amorphous KTaON (29.6 at.% K, 19 at.% Ta, 29.8 at.% O and 21.6 at.% N) by ML-r2SCAN with HSE06's shift (remark: a learned potential made the glass; this method failed a lab check) → estimated Tauc gap 3.39 eV
amorphous Zr65Co35 oxide by ML-r2SCAN with HSE06's shift (remark: a learned potential made the glass; this method failed a lab check) → estimated Tauc gap 4.24 eV
amorphous Si-Ge-As (32 at.% Ge and 30 at.% As, balance Si) by ML-r2SCAN with HSE06's shift (remark: a learned potential made the glass; this method failed a lab check) → estimated Tauc gap 0.94 eV
amorphous As-Te-Sb-Ga (28 at.% Te, 24 at.% Sb and 16 at.% Ga, balance As) by ML-r2SCAN with HSE06's shift (remark: a learned potential made the glass; this method failed a lab check) → estimated Tauc gap 0.52 eV
amorphous Al72Ti21Ga7 oxide by ML-r2SCAN with HSE06's shift (remark: a learned potential made the glass; this method failed a lab check) → estimated Tauc gap 4.38 eV
amorphous BSiKON (19.4 at.% B, 19 at.% Si, 5.7 at.% K, 28 at.% O and 28 at.% N) by ML-r2SCAN with HSE06's shift (remark: a learned potential made the glass; this method failed a lab check) → estimated Tauc gap 4.89 eV
amorphous Ge35Se51Te14 by ML-r2SCAN with HSE06's shift (remark: a learned potential made the glass; this method failed a lab check) → estimated Tauc gap 1.10 eV
amorphous LaHfON (21.4 at.% La, 16.8 at.% Hf, 54.4 at.% O and 7.4 at.% N) by ML-r2SCAN with HSE06's shift (remark: a learned potential made the glass; this method failed a lab check) → estimated Tauc gap 3.97 eV